formula, symmetry, case, method, remark, (0/-1) CTL below the CBM [eV]
Ag2ZnAl4Te8, "C2, #5", tellurium vacancy (V_Te), ML-HSE06, further charges may be stable, 0.88